# Output of a DFT surrogate for materials that may not exist (not simulated directly)

| Crystal | Symmetry | Method | ρ [g/cm3] |
|---|---|---|---|
| CaAu6Si | R-3m | ML-r²SCAN | 13 |
| monoclinic ZnGaSiNi | P21 | ML-r²SCAN | 6.5 |
| triclinic C22H16CuN10O6 | P-1 | ML-r2SCAN+rVV10 | 1.7 |
| monoclinic Mg6Be2Zn3Hg4Te15 | P21/c | ML-r2SCAN+rVV10 | 5.6 |